Estimates for ideal, clean interfaces

With ML-r2SCAN+rVV10, we obtain for Ti₃B₄(001) (Immm)/Ni₃B(010) (Pnma) a work of separation per unit area of 5.1 J/m^2.